Estimates, from a fitted model

# ML-estimated band gap [eV]; ML-estimated formation enthalpy [eV/atom]; ML-estimated average atomic volume [Å³ per atom]; ML-estimated zero-frequency dielectric constant; ML-estimated total thermal conductivity [W/(m K)]
IrO0.89S0.4N0.6 [P21/c], 1.0 -0.43 11.92 12.8 11
Al0.98ZnGa0.02AsS, 2.5 -0.8 21.3 9.7 6.9
Er(GaS2)3, 2.8 -1.3 21.5 12.4 1.3
Na2In3AgTe6, 1.2 -0.56 31.5 18.1 0.52
Tb2Cd3In6Sn2O19, 3.1 -2.1 13.00 15.2 3.2
P2Se6Ti, 1.2 -0.51 26.5 13.1 1.6
K3Bi0.98Tb0.02P2O8, 4.1 -2.3 15.34 12.6 1.1
CsNbSi3Te2O13, 3.7 -2.4 15.49 12.7 1.7
IrLi5Sb3, 0.51 -0.57 18.57 17.5 3.5
K3Nb2AsS11, 2.1 -0.9 24.8 9.4 1.1
BeSb0.2P1.8N4, 4.5 -0.76 10.26 9.0 17
Cs0.24Rb3.76Au6S5, 2.6 -0.67 29.0 8.1 0.70
Nb2MgGe3O9, 2.9 -2.3 13.81 15.4 2.7
NaYb7P2Se14, 1.2 -1.5 24.5 16.8 0.8
MnFeO3, 1.5 -1.9 10.22 18.9 6.5
Na1.3Li0.7SO4, 7.7 -2.1 12.02 6.2 1.8
Sr0.96Ba0.04Mg2As2, 1.7 -1.1 25.2 12.9 5.1
Sr2CaSO6, 5.5 -2.8 13.28 11.8 2.1
Ba0.08Sr1.92ZnMoO6, 2.7 -2.6 12.53 29.3 2.5
NiTe0.1S0.9, 0.24 -0.47 14.47 16.6 8
BaGd2Ni0.5Fe0.5O5, 2.3 -3.1 13.96 23.2 1.7
Cu2ZnSn0.4Si0.6S4, 2.2 -0.65 18.89 9.3 1.9
CeV2BiS8, 0.77 -1.0 22.2 23.1 1.1
KCaB5O9, 4.9 -2.8 11.79 5.8 3.2